Surrogate-model predictions

1. 4H-SiC, 0 state of vacancy-mediated Co_Si (V_Si partner): estimated HSE06 diffusion barrier 4.32 eV
2. zinc-blende CdTe, interstitial W atom [0]: ML-r2SCAN activation energy for migration 0.92 eV